Machine-learning estimates, not calculations

{"formula": "wurtzite AlN", "sg": "P63mc", "case": "complex of the Ge-on-Al substitution and the Mo-on-Al substitution at nearest-neighbour separation", "xc": "ML-predicted HSE06", "remark": "shallow levels aren't counted", "transition level below conduction band (+4/+3) [eV]": 5.26}
{"formula": "zinc-blende InP", "sg": "F-43m", "case": "one W atom in place of a host In atom next to a single Ni interstitial", "xc": "ML-HSE06", "remark": "shallow levels aren't counted", "distance of the +1/0 level below the conduction band [eV]": 0.17}
{"formula": "monoclinic HfO2", "sg": "P21/c", "case": "nearest-neighbour configuration of an empty O lattice site and the Na_Hf substitutional defect", "xc": "ML-HSE06", "remark": "shallow levels aren't counted", "charge transition level (+1/-1) below the conduction band minimum [eV]": 4.49}
{"formula": "2H-MoS2", "case": "C atom occupying a S site next to Li in place of one Mo atom", "xc": "surrogate HSE06", "remark": "shallow levels aren't counted", "CBM-referenced depth of ε(-2/-3) [eV]": 0.08}